Machine-learning estimates, not calculations

ML-predicted r²SCAN+rVV10 gives P63/mmc AlTi4N3(0001) on I4/mmm Mn2Au(001) a work of separation of 3.8 J m-2. ML-predicted r²SCAN+rVV10 predicts that P63/mmc Mo2GaC(0001) on Fm-3m Al(110) has a work of separation of 4 J m-2. ML-predicted r²SCAN+rVV10 gives CuAu(101) on top of MgSe2(110) (remark: this method failed a lab check: work of separation) a work of separation of 1.2 J m-2. ML-predicted r²SCAN+rVV10 predicts that SrZnF4(112) on top of Ba2PCl(0001) has a work of separation of 0.6 J m-2. ML-predicted r²SCAN+rVV10 gives Pm-3m VIr3(111) on Pm-3m ZrIr3(100) a work of separation of 5.4 J m-2. ML-predicted r²SCAN+rVV10 gives ZnWO4(010) on top of BaS3(001) a work of separation of 0.4 J m-2. ML-predicted r²SCAN+rVV10 gives Rh(001) on TiSi2(001) (C54 structure) (remark: this method has passed no lab check, and failed one on pairs that react) a work of separation of 5.3 J m-2. ML-predicted r²SCAN+rVV10 gives LaSb5O12(10-14) on top of GeS(001) a work of separation of 1.2 J m-2. ML-predicted r²SCAN+rVV10 gives Sr(10-10) on top of FePt(101) a work of separation of 2.4 J m-2. ML-predicted r²SCAN+rVV10 predicts that Au(111) on top of Pd2B(010) has a work of separation of 2.4 J m-2. ML-predicted r²SCAN+rVV10 gives LaMg(110) on top of Sb2Se3(100) (remark: this method failed a lab check: work of separation) a work of separation of 2.3 J m-2. ML-predicted r²SCAN+rVV10 predicts that Fd-3m Ge(100) on Pnnm In4Se3(100) has a work of separation of 1.3 J m-2.